Every entry in this file is a machine-learned estimate of what the listed functional would return, not a calculated or measured result. Some random noise has been added.

Turning to N at an interstitial site at the interface between Pt3Sn and Si(001) (remark: an idealized interface), the estimated r²SCAN bulk-to-interface segregation energy amounts to about -2.41 eV.
Estimated r²SCAN predicts the interfacial segregation energy for As on a host lattice site placed at the LaRh2 (relaxed from COD 1539384)-on-SiGe(001) interface (remark: an idealized interface) to be about -1.20 eV.
Our estimated r²SCAN estimate of the dopant segregation energy (positive if the dopant prefers the semiconductor interior to every interface site) for the Na_i defect at the plane of contact between Nb3Au2 (relaxed from COD 1510447) and SiGe(110) (remark: an idealized interface) is -1.77 eV.
The estimated r²SCAN number for the interfacial dopant segregation energy of an interstitial Co atom at the Os (hcp)/SiGe(001) interface (remark: an idealized interface) is -2.67 eV.
With estimated r²SCAN, the segregation energy (final minus initial energy as the dopant leaves the semiconductor interior for the best interface site) for As at a site normally held by Si where Pt meets SiGe(110) (remark: an idealized interface) is -1.0 eV.
Next is the ScAg/Si(110) interface with Mg occupying one Si site (remark: an idealized interface), where estimated r²SCAN puts the minimum segregation energy (interface minus semiconductor interior, at the most favourable site) at -2.28 eV.
Estimated r²SCAN interface segregation energy (lowest-energy interface site minus semiconductor bulk site) for Te on the Si sublattice where ScGa3 (relaxed from COD 1523115) meets Si(110) (remark: an idealized interface): -3.03 eV.
Modelling the Hf5Si3/SiGe(110) interface with the B_Si substitutional defect (remark: an idealized interface) with estimated r²SCAN, one finds that the segregation energy per atom (most stable interface position minus a position inside the semiconductor) is about -0.5 eV.
Property: energy of segregation (dopant at the optimal interface site minus dopant in the semiconductor); system: a single Ge atom replacing Si at the interface of Si(110) with an overlayer of VN (remark: an idealized interface); estimated r²SCAN value: 0.1 eV.
Turning to the W/Si(001) interface with an interstitial Mn atom (remark: an idealized interface), the estimated r²SCAN segregation energy (energy change on moving the dopant from inside the semiconductor to its most stable interface site) amounts to -2.4 eV.
For an interstitial O atom in the interfacial region of Pt (fcc)/Ge(111) (remark: an idealized interface), the interface segregation energy expected from estimated r²SCAN is about -1.00 eV.
The entry for one In atom in place of a host Si atom at an interface site in the ZrGe/Si(001) stack (remark: an idealized interface) records the estimated r²SCAN interfacial dopant segregation energy as about -1.8 eV.
Here the segregation energy (best interface site versus semiconductor bulk, negative values favour pile-up) for Au (fcc) on Si(001) with one Zn atom in an interstitial position at the interface (remark: an idealized interface) is given by estimated r²SCAN as -2.5 eV.
Estimated r²SCAN | Cu2As (relaxed from COD 1527863) on Si(001) with Sb substituting for Si at the interface (remark: an idealized interface) | interfacial segregation energy (energy at the preferred interface site, taking the semiconductor interior as zero) | -0.69 eV
